A fitted model's guesses for real and hypothetical materials

an ML model of a dielectric-dependent hybrid+SOC run on Pb0.5Sr0.5HfO3/Sr0.5Pb0.5Zr0.75Sn0.25O3, pseudomorphic on SrZrO3(001) (remark: this method failed a lab check) finished: hole barrier from the first layer into the second layer = 0.10 eV
an ML model of a dielectric-dependent hybrid+SOC run on Ca0.5Sr0.5SnO3/LaYO3, pseudomorphic on PbSnO3(001) (remark: this method failed a lab check) finished: hole barrier from the first layer into the second layer = -0.66 eV
an ML model of a dielectric-dependent hybrid+SOC run on KTaO3/Bi0.5La0.5ScO3, pseudomorphic on Y0.5Bi0.5Sc0.5Lu0.5O3(001) (remark: this method failed a lab check) finished: hole barrier from the first layer into the second layer = -0.79 eV
an ML model of a dielectric-dependent hybrid+SOC run on BaTiO3/La0.5Bi0.5In0.5Lu0.5O3, pseudomorphic on BiScO3(001) (remark: this method failed a lab check) finished: hole barrier from the first layer into the second layer = -0.64 eV
an ML model of a dielectric-dependent hybrid+SOC run on LaGaO3/BaTiO3, pseudomorphic on LaInO3(001) (remark: this method failed a lab check) finished: hole barrier from the first layer into the second layer = -0.28 eV
an ML model of a dielectric-dependent hybrid+SOC run on BiGaO3/LaGaO3, pseudomorphic on LaScO3(001) (remark: this method failed a lab check) finished: hole barrier from the first layer into the second layer = 0.86 eV
an ML model of a dielectric-dependent hybrid+SOC run on β-Ga1.25Al0.75O3/β-Al0.75In0.5Ga0.75O3, pseudomorphic on β-Al0.75In0.5Ga0.75O3(001) (remark: this method failed a lab check) finished: hole barrier from the first layer into the second layer = -0.05 eV
an ML model of a dielectric-dependent hybrid+SOC run on β-Al1.25In0.5Ga0.25O3/β-In0.5Al0.5GaO3, pseudomorphic on β-Al0.75Ga1.25O3(010) (remark: this method failed a lab check) finished: hole barrier from the first layer into the second layer = -0.35 eV
an ML model of a dielectric-dependent hybrid+SOC run on β-AlGaO3/β-Al0.5In0.25Ga1.25O3, pseudomorphic on β-AlGaO3(001) (remark: this method failed a lab check) finished: hole barrier from the first layer into the second layer = -0.24 eV
an ML model of a dielectric-dependent hybrid+SOC run on β-AlGa0.5In0.5O3/β-In0.5Al1.5O3, pseudomorphic on β-In0.25Ga1.75O3(001) (remark: this method failed a lab check) finished: hole barrier from the first layer into the second layer = 0.26 eV
an ML model of a dielectric-dependent hybrid+SOC run on KTaO3/Y0.5Bi0.5Al0.25Sc0.75O3, pseudomorphic on GdScO3(001) (remark: this method failed a lab check) finished: hole barrier from the first layer into the second layer = -1.08 eV
an ML model of a dielectric-dependent hybrid+SOC run on β-Ga1.25Al0.75O3/β-AlGa0.5In0.5O3, pseudomorphic on β-Al0.75Ga1.25O3(−201) (remark: this method failed a lab check) finished: hole barrier from the first layer into the second layer = -0.43 eV
an ML model of a dielectric-dependent hybrid+SOC run on Ba0.5Ca0.5TiO3/K0.5Ag0.5Nb0.75Sb0.25O3 on PrScO3(001) (remark: this method failed a lab check) finished: hole barrier from the first layer into the second layer = 0.12 eV
an ML model of a dielectric-dependent hybrid+SOC run on Pb0.5Ba0.5TiO3/AgNb0.75Ta0.25O3, pseudomorphic on LSAT(001) (remark: this method failed a lab check) finished: hole barrier from the first layer into the second layer = 0.25 eV
an ML model of a dielectric-dependent hybrid+SOC run on Ba0.5Sr0.5ZrO3/Ba0.5Ca0.5Zr0.25Hf0.75O3 on LaInO3(001) (remark: this method failed a lab check) finished: hole barrier from the first layer into the second layer = 0.03 eV
an ML model of a dielectric-dependent hybrid+SOC run on BiInO3/KTaO3, pseudomorphic on SrTiO3(001) (remark: this method failed a lab check) finished: hole barrier from the first layer into the second layer = 0.99 eV
an ML model of a dielectric-dependent hybrid+SOC run on Ba0.5Sr0.5Zr0.25Ti0.75O3/Pb0.5Ba0.5TiO3, pseudomorphic on PbSnO3(001) (remark: this method failed a lab check) finished: hole barrier from the first layer into the second layer = -0.63 eV
an ML model of a dielectric-dependent hybrid+SOC run on β-Ga0.5Al1.5O3/β-In0.25Al0.75GaO3, pseudomorphic on β-Al0.25Ga1.75O3(−201) (remark: this method failed a lab check) finished: hole barrier from the first layer into the second layer = -0.44 eV
an ML model of a dielectric-dependent hybrid+SOC run on PbHfO3/Pb0.5Ba0.5TiO3, pseudomorphic on La0.5Y0.5ScO3(001) (remark: this method failed a lab check) finished: hole barrier from the first layer into the second layer = 0.01 eV
an ML model of a dielectric-dependent hybrid+SOC run on Pb0.5Ca0.5HfO3/Pb0.5Sr0.5SnO3, pseudomorphic on SrTiO3(001) (remark: this method failed a lab check) finished: hole barrier from the first layer into the second layer = 0.59 eV
an ML model of a dielectric-dependent hybrid+SOC run on SrZrO3/PbHfO3, pseudomorphic on LaScO3(001) (remark: this method failed a lab check) finished: hole barrier from the first layer into the second layer = -1.30 eV
an ML model of a dielectric-dependent hybrid+SOC run on BaSnO3/YLuO3, pseudomorphic on LaAl0.5Ga0.5O3(001) (remark: this method failed a lab check) finished: hole barrier from the first layer into the second layer = -1.26 eV
an ML model of a dielectric-dependent hybrid+SOC run on β-Ga1.75Al0.25O3/β-Ga1.5In0.5O3, pseudomorphic on β-Ga2O3(−201) (remark: this method failed a lab check) finished: hole barrier from the first layer into the second layer = -0.33 eV
an ML model of a dielectric-dependent hybrid+SOC run on K0.5Ag0.5TaO3/Sr0.5Pb0.5SnO3 on PbSnO3(001) (remark: this method failed a lab check) finished: hole barrier from the first layer into the second layer = -0.27 eV